Estimates for ideal, clean interfaces

surrogate r²SCAN+rVV10 run on orthorhombic CaH2(001) with an antiferroelectric PbZrO3(011) overlayer finished: work of separation = 1.42 J m⁻²
surrogate r²SCAN+rVV10 run on orthorhombic CaTi2O4(001) with a hexagonal NiAs(10-10) overlayer finished: work of separation = 1.84 J m⁻²
surrogate r²SCAN+rVV10 run on cubic HfN(100) with a cubic RhSi(110) overlayer finished: work of separation = 2.37 J m⁻²
surrogate r²SCAN+rVV10 run on orthorhombic LaGaO3(100) with a hexagonal Ta3AlC2(0001) overlayer (remark: this method failed a lab check: work of separation) finished: work of separation = 2.5 J m⁻²